Machine-learning estimates for possibly hypothetical materials.

formula; symmetry; case; theory; IP [eV]
RaMg2Ti2O7 (0 1 3) surface; Imm2; from the bulk band edges; ML-r2SCAN; 5.46
Ba2SnO2Se2 (0 0 1) surface; C2/m; from the bulk band edges; ML-r2SCAN; 4.35
Ba3LaP3 (2 1 1) surface; P213; from the bulk band edges; ML-r2SCAN+rVV10; 2.83
GeO2 (1 1 0) surface; Ia-3d; from the bulk band edges; ML-HSE06; 10.55
TeAl; C2/m; (20-1) surface, from the bulk band edges; ML-r2SCAN+rVV10; 5.11
Mg2Cd5GeB2As8 (0 0 1) surface; I-42m; from the bulk band edges; ML-HSE06; 4.73
Cs2AgAu (1 0 0) surface; I41/amd; from the bulk band edges; ML-HSE06; 2.64
SrZn(CN2)2 (1 1 1) surface; Ccce; from the bulk band edges; ML-r2SCAN; 5.51
MgSnP2 (1 0 1) surface; I-42d; from the bulk band edges; ML-HSE06; 5.09
Zn7Cu14SnB14O44 (0 0 1) surface; P1; from the bulk band edges; ML-HSE06; 7.30
CsPb2I5 (0 0 1) surface; I4/mcm; from the bulk band edges; ML-HSE06; 5.22
Lu3CuO5 (0001) surface; P63/mcm; from the bulk band edges; ML-HSE06; 5.16
Na2O; Fm-3m; (111) surface, from the bulk band edges; ML-r2SCAN; 2.99
YbHO2 (01-18) surface; R-3m; from the bulk band edges; ML-HSE06; 6.69
CsGa2S3; Cmcm; (110) surface, from the bulk band edges; ML-r2SCAN+rVV10; 4.42
CoPN2 (1 0 0) surface; Fdd2; from the bulk band edges; ML-HSE06; 6.17
BaCaPtO3 (1 0 0) surface; C2/m; from the bulk band edges; ML-HSE06; 3.01
Sr5Al2Sb6 (1 0 0) surface; Pnma; from the bulk band edges; ML-r2SCAN+rVV10; 3.33
CdTl4As4S (11-20) surface; R3m; from the bulk band edges; ML-HSE06; 4.71
Al3Cr3Ga6Si2S22 (0 0 1) surface; P21/m; from the bulk band edges; ML-r2SCAN; 6.25
okayamalite (Ca2SiB2O7); -; (1 0 0) face, from the bulk band edges; ML-HSE06; 7.11
Cs4MgBi2 (0001) surface; R-3m; from the bulk band edges; ML-HSE06; 2.42
K4Li2Mo2WO12; Cmc21; (010) surface, from the bulk band edges; ML-r2SCAN; 5.69
SrV4O10 (0 1 -1) surface; P-1; from the bulk band edges; ML-r2SCAN+U; 6.31
Sr3Rh2O6 (21-31) surface; R-3c; from the bulk band edges; ML-HSE06; 4.60
Sr2Zn3O4Cl2; C2/c; (010) surface, from the bulk band edges; ML-HSE06; 6.45
AgInV2O7 (1 0 0) surface; P-1; from the bulk band edges; ML-r2SCAN+U; 6.96
BaGa2O4; I41/a; (101) surface, from the bulk band edges; ML-r2SCAN; 5.75
Ag2ZnSiTe2Se2; C2; (100) surface, from the bulk band edges; ML-r2SCAN+rVV10; 4.93
GdTa3Bi2Pb3O15; Ccc2; (110) surface, from the bulk band edges; ML-HSE06; 6.17
Sr3Hf2ZrSn6O21 (1 -1 1) surface; P-1; from the bulk band edges; ML-HSE06; 7.79
SrHg2F8 (1 0 3) surface; I422; from the bulk band edges; ML-HSE06; 9.74